Q: What does ML-r²SCAN+rVV10 give for 1L GaS/TiC(100)?
A: The unrelaxed separation energy per unit area is 0.4 J m⁻².

Task: estimate the ML-r²SCAN+rVV10 result for a (110)-oriented Cs1 Ti1 surface [Pm-3m].
Answer: surface energy 0.2 J m⁻²

Task: estimate the ML-r²SCAN+rVV10 result for Se1 Sr2 Zn1 [Cmcm].
Answer: estimated band-gap energy 0.0 eV

Q: What does ML-r²SCAN with HSE06 band edges give for TaNi2 on SiGe(110) (remark: this method failed a lab check)?
A: The electron injection barrier is 0.6 eV.

Q: What does ML-r2SCAN meta-GGA give for Ba1 Ga1 In1 O6 Ti1 [P4mm]?
A: The B0 is 163 GPa.

Task: estimate the ML-r²SCAN+rVV10 result for bilayer BiCu2Se4 (remark: this method failed a lab check).
Answer: work of separation 0.43 J m⁻²

Task: estimate the ML-r²SCAN with HSE06's shift result for amorphous Zr80Hf12Ge8 oxide (remark: a learned potential made the glass; this method failed a lab check).
Answer: estimated optical band gap (Tauc) 5.1 eV

Task: estimate the ML-HSE06 with spin–orbit coupling result for Zn0.625Cd0.375Te/In0.3125Ga0.6875As0.5625Sb0.4375 on GaSb(110) (remark: this method failed a lab check).
Answer: valence band discontinuity ΔEv (positive if higher in Zn0.625Cd0.375Te) -0.4 eV